Predictions of a model fitted to DFT for real and hypothetical materials (not first-principles results):

With ML-DFT (r2SCAN), we obtain for GaCr3S5 [C2/m] a widest gap in the phonon density of states of 1 cm-1.